compound, method, remark, DC dielectric constant
a-Si0.6La0.2Mg0.13K0.07O1.665, ML-r2SCAN, a learned potential made the glass, 9